Crystal	Symmetry	System	Functional	Remark	Result
amorphous Al59Nb26Hf15 oxide	-	-	ML-r2SCAN+rVV10	a learned potential made the glass	energy of formation -3.19 eV atom⁻¹
BaCo₃Ta₂O₈(OH)₂	R3̄m	-	ML-r2SCAN+U	-	electron effective mass m* 4.0 m_e
AlN	P6₃mc	Mg replacing Al	ML-HSE06	further charges may be stable	transition level ε(+1/0) measured from the VBM 0.04 eV
In₄Ag₄Te₅Se₃	Ama2	temperature: 300	ML-r2SCAN+rVV10	-	average lattice thermal conductivity κ_L at 300 K without isotope scattering (Boltzmann transport equation, r2SCAN) 0.54 W/mK
Gd₁₃O₂₀	C2/m	-	ML-r2SCAN	-	ΔH_f -3.69 eV atom⁻¹
Al5As3S3	Pmm2	-	ML-r2SCAN+rVV10	-	average lattice thermal conductivity κ_L at 300 K without isotope scattering (Boltzmann transport equation, r2SCAN) 21.9 W/mK
Nb₂O₅	C2/m	Mo replacing Nb, at the allowed chemical potentials that minimize its formation energy	ML-r2SCAN with HSE06 band edges	further charges may be stable	defect formation energy at mid-gap -1.02 eV
Hf₆₃In₂₇As₁₀ metallic glass (at.%)	-	-	ML-r2SCAN+rVV10	a learned potential made the glass	energy of formation -0.21 eV atom⁻¹